Note: every value here is a machine-learned estimate of the named method's result; none was calculated or measured. Some random noise has been added.

Here the segregation energy per atom (most stable interface position minus a position inside the semiconductor) for one Mo atom in an interstitial position at the interface of Si(001) with an overlayer of Li (bcc) (remark: an idealized interface) is given by ML-r2SCAN as -0.98 eV.
Applied to the TiN(001)/C49-type TiSi2(111) interface with 0.21 ML of O (remark: not checked against measurements), ML-r2SCAN gives the separation energy per unit area (after relaxation, impurity kept on the side that minimizes the energy) as 0.70 J/m2.
The ML-r2SCAN number for the relaxed film-substrate work of separation of W(110) bonded to Ti2N(111) (anti-rutile structure) with 5.2 Ti atoms per square nanometre in between (remark: not checked against measurements) is about 2.2 J/m².
Within ML-HSE06, the defect-pair binding energy for the nearest-neighbour configuration of interstitial Mo and P occupying one Ga site in In0.5Ga0.5As, with In and Ga in alternate (001) planes (the real alloy is mostly random) (remark: all defects neutral) comes to about 1.9 eV.
[ML-r2SCAN] The work of adhesion (energy per area to part the interface into relaxed surfaces, leaving the impurity where the energy is lower) for a layer of Pb(001) on a substrate of Sn-ended 211 MAX-type Zr2SnC(0001) with an amount of Zr equivalent to 0.55 ML sandwiched between them (remark: not checked against measurements) is 1.8 J/m².
For reference, the ML-HSE06 binding energy (energy released when two neutral defects form a neutral pair) for a defect pair in cuprite Cu2O with the Cu monovacancy next to the Sc_i defect is about 3.7 eV.
For reference, the ML-r2SCAN dopant segregation energy for an interface between YGe and Si(001) containing Te on a host lattice site (remark: an idealized interface) is -2.7 eV.
Modelling the 1NN complex of the Cr interstitial with an interstitial Pt atom in θ-Al2O3 with ML-HSE06, one finds that the pair stabilization energy (energy saved by combining two neutral defects into a neutral complex) is 2.05 eV.
For a pair of adjacent defects in InGaAs2 (P-4m2) comprising substitutional Al on the In site and the V_Ga defect (remark: all defects neutral), the defect-defect binding energy at the ML-HSE06 level of theory is -0.23 eV.
ML-r2SCAN+rVV10 puts the work of separation (relaxed separated slabs minus the joined interface, per unit area, with the impurity on its preferred side) for the Cu(001)/baddeleyite-type ZrO2(-111) stack with B at an areal density of 11.3 nm^-2 between the layers (remark: this method failed a lab check: a work of adhesion's change between two substrates) at about 1.4 J/m².
The value we adopt for the ML-r2SCAN relaxed separation work (lower of the values for leaving the impurity on the film or on the substrate) of Fe(110)/BaO-ended BaSnO3(001) (cubic perovskite structure) with Cl impurities at 8.8e14 cm⁻² between film and substrate (remark: not checked against measurements) is 0.44 J/m2.
